Learned estimates of DFT results for real and hypothetical materials:

Calculations on Fe3La (Pnma) with ML-r2SCAN yield an elastic constant (C12) of 55 GPa.

Calculations on Ca3LaSr8 (P3m1) with ML-r2SCAN yield an elastic constant (C12) of 8 GPa.

Calculations on Zn9HfIn2 (P4/mmm) with ML-r2SCAN yield an elastic constant (C12) of 70 GPa.

Calculations on Al₃Te₆As₅S₃ (Aem2, orthorhombic) with ML-r²SCAN+rVV10 yield an elastic constant (C12) of 13 GPa.

With ML-r2SCAN, we obtain for RuAl8 (I4/mmm) an elastic constant (C12) of 78 GPa.

With ML-r2SCAN, we obtain for Ba2MgGa2 (Immm) an elastic constant (C12) of 17 GPa.

With ML-r2SCAN, we obtain for Sr₃(SbO)₂(PO₄)₄ (Pnn2, orthorhombic) an elastic constant (C12) of 38 GPa.

With ML-r2SCAN, we obtain for Ir₂Zn₂Ga (P4/mbm, tetragonal) an elastic constant (C12) of 151 GPa.

With ML-r2SCAN, we obtain for HfSnRh4Zn2 (P4/mmm) an elastic constant (C12) of 120 GPa.

With ML-r2SCAN, we obtain for SrCu₅Zn₇ (Imm2, orthorhombic) an elastic constant (C12) of 60 GPa.

With ML-r2SCAN, we obtain for Ca₃MgGa₂Pd₆ (R3̄m, rhombohedral) an elastic constant (C12) of 60 GPa.

With ML-r2SCAN, we obtain for Zr2Re3Si (P63/mmc) an elastic constant (C12) of 170 GPa.

Calculations on Rh₅Si₃ (P6₃/mcm, hexagonal) with ML-r2SCAN yield an elastic constant (C12) of 190 GPa.

Calculations on In₃Ge₂ (P4̄3m, cubic) with ML-r2SCAN yield an elastic constant (C12) of 41 GPa.

With ML-r2SCAN, we obtain for HfP (P63/mmc) an elastic constant (C12) of 101 GPa.

With ML-r²SCAN+rVV10, we obtain for C₅H₉Cl₅SiBrO₂ (P2₁, monoclinic) an elastic constant (C12) of 6 GPa.

Calculations on CuAl₂GeO₆ (P1, triclinic) with ML-r2SCAN yield an elastic constant (C12) of 176 GPa.

With ML-r2SCAN, we obtain for Y₁₄Co₁₅Ni₂Sb₈As₇ (P4/mbm, tetragonal) an elastic constant (C12) of 61 GPa.

With ML-r2SCAN, we obtain for FeV4Re (F-43m) an elastic constant (C12) of 166 GPa.

Calculations on NdVPt₄O₈ (P222₁, orthorhombic) with ML-r²SCAN+U yield an elastic constant (C12) of 152 GPa.

Calculations on Ti2SnN (P63/mmc) with ML-r2SCAN yield an elastic constant (C12) of 96 GPa.

With ML-r2SCAN, we obtain for KNaAgPS₄ (I4̄, tetragonal) an elastic constant (C12) of 22 GPa.

Calculations on C₁₄H₁₂Si₂O₆Zn (C2/c, monoclinic) with ML-r²SCAN+rVV10 yield an elastic constant (C12) of 14 GPa.

With ML-r2SCAN, we obtain for Y2RhCuAl4 (Amm2) an elastic constant (C12) of 93 GPa.